Estimated by a model fitted to DFT

When fcc Al(111) with a fcc Rh(100) overlayer is calculated with ML-r2SCAN+rVV10, the work of separation is 5.5 J/m². When cubic CsPbCl<sub>3</sub>(100) with a tetragonal ZrO<sub>2</sub>(001) overlayer is calculated with ML-r2SCAN+rVV10, the work of separation is 0.43 J/m². When tetragonal GeO<sub>2</sub>(100) with a cubic NaCl(100) overlayer is calculated with ML-r2SCAN+rVV10, the work of separation is 0.2 J/m². We ran ML-r2SCAN+rVV10 on orthorhombic Cu<sub>2</sub>GeTe<sub>3</sub>(101) with a rhombohedral Ti<sub>5</sub>Al<sub>2</sub>C<sub>3</sub>(0001) overlayer and found that its work of separation is 2.93 J/m². When chalcopyrite CuAlTe<sub>2</sub>(110) with a hexagonal Cd(10-11) overlayer is calculated with ML-r2SCAN+rVV10 (remark: this method failed a lab check: work of separation), the work of separation is 0.89 J/m². We ran ML-r2SCAN+rVV10 on Fm-3m Pb(111) on P4/mmm CuAu(001) and found that its work of separation is 2.2 J/m². We ran ML-r2SCAN+rVV10 on orthorhombic BaZnOS(001) with a trigonal MgBr<sub>2</sub>(0001) overlayer and found that its work of separation is 0.23 J/m². We ran ML-r2SCAN+rVV10 on rhombohedral LiPb(01-12) with a tetragonal MoO<sub>2</sub>(101) overlayer and found that its work of separation is 1.74 J/m². We ran ML-r2SCAN+rVV10 on B2 TiTc(110) with a tetragonal NbTe<sub>4</sub>(100) overlayer and found that its work of separation is 1.93 J/m². We ran ML-r2SCAN+rVV10 on fcc Ac(111) with a TiSi<sub>2</sub>(001) [Fddd] overlayer and found that its work of separation is 2.27 J/m². We ran ML-r2SCAN+rVV10 on orthorhombic SiS<sub>2</sub>(100) with a rhombohedral Ti<sub>8</sub>C<sub>5</sub>(0001) overlayer (remark: this method failed a lab check: work of separation) and found that its work of separation is 2.54 J/m². We ran ML-r2SCAN+rVV10 on orthorhombic Pd<sub>3</sub>B(001) with a β-Ta<sub>2</sub>N(10-10) overlayer and found that its work of separation is 3.67 J/m². We ran ML-r2SCAN+rVV10 on cubic LaRu<sub>2</sub>(111) with a cubic MgAu(110) overlayer and found that its work of separation is 2.08 J/m². When trigonal Nd<sub>2</sub>O<sub>2</sub>Se(0001) with a benitoite-type BaTiSi<sub>3</sub>O<sub>9</sub>(0001) overlayer is calculated with ML-r2SCAN+rVV10, the work of separation is 1.54 J/m². When rock-salt NdN(100) with a tetragonal Pb<sub>2</sub>ZrTiO<sub>6</sub>(110) [perovskite (100)] overlayer is calculated with ML-r2SCAN+rVV10, the work of separation is 1.69 J/m². When the interface between Mg(0001) and rock salt-structured TaC(110) is calculated with ML-r2SCAN+rVV10 (remark: this method has passed no lab check, and failed one on pairs that react), the work of separation is 3.01 J/m². We ran ML-r2SCAN+rVV10 on I-42d ZnSiAs2(101) on F-43m BeTe(110) and found that its work of separation is 0.55 J/m². We ran ML-r2SCAN+rVV10 on trigonal Ti<sub>3</sub>O(10-10) with a hexagonal WC(11-20) overlayer and found that its work of separation is 4.91 J/m². When cubic CoAl(100) with a tetragonal CoPt(100) overlayer is calculated with ML-r2SCAN+rVV10, the work of separation is 4.56 J/m². When AgMg(110) on N-ended Ta2N(−12−11) (ε-Fe2N structure) is calculated with ML-r2SCAN+rVV10 (remark: this method has passed no lab check, and failed one on pairs that react), the work of separation is 2.01 J/m². When orthorhombic YGe(010) with a cubic SrHg(110) overlayer is calculated with ML-r2SCAN+rVV10, the work of separation is 1.42 J/m². We ran ML-r2SCAN+rVV10 on the interface between CoAl(110) and molybdite-structured MoO<sub>3</sub>(100) (remark: this method failed a lab check: a work of adhesion's change between two substrates) and found that its work of separation is 1.54 J/m². We ran ML-r2SCAN+rVV10 on tetragonal Zr<sub>3</sub>GeO<sub>8</sub>(001) with a cubic FeNi<sub>3</sub>(110) overlayer (remark: this method failed a lab check: work of separation) and found that its work of separation is 1.98 J/m². We ran ML-r2SCAN+rVV10 on rhombohedral SrCN<sub>2</sub>(01-12) with a rhombohedral Pt<sub>3</sub>Te<sub>4</sub>(0001) overlayer (remark: this method failed a lab check: work of separation) and found that its work of separation is 0.34 J/m².